Machine-learning estimates, not calculations

formula  theory  work of separation (WoS) [J/m^2]
LuIr2(111) [Fd-3m] grown on ZrPtGe(001) [Pnma]  surrogate r2SCAN+rVV10  3.86